Estimated by a model fitted to DFT

stannite Cu$_{2}$CdGeTe$_{4}$ (001) on a δ-ZnCl$_{2}$ (010) substrate; surrogate r2SCAN+rVV10; separation work: 0.53 J/m²
rhombohedral RbTmO$_{2}$ (10-14) on a ferroelectric orthorhombic ZrO$_{2}$ (110) substrate; surrogate r2SCAN+rVV10; separation work: 1.65 J/m²
P6/mmm NbAu2(10-10) on P6/mmm YGa2(0001); surrogate r2SCAN+rVV10; separation work: 3.46 J/m²
Pnma SrNbO3(100) on P-6m2 LiPd(10-10); surrogate r2SCAN+rVV10; separation work: 2.61 J/m²